Compound & Symmetry & Method & Result \\
\hline
monoclinic TbTiRhAl & No. 6 & ML-r²SCAN & volume-specific absorption cross-section σ_abs/V of a small sphere in H₂O (700–1350 nm) 4.77 μm²/μm³ \\
rhombohedral CsNa(AsH4)2 & No. 166 & ML-r2SCAN+SOC & Eg (r2SCAN+SOC) 2.98 eV \\
Sc8BPd3Se3 & R-3m & ML-r2SCAN+rVV10 & imaginary dielectric function ε2 (interband only) at 1.5 eV 11.7 \\
hexagonal Sc3IrAl3Si2 & No. 189 & ML-r²SCAN & reflectance dip wavelength 494 nm \\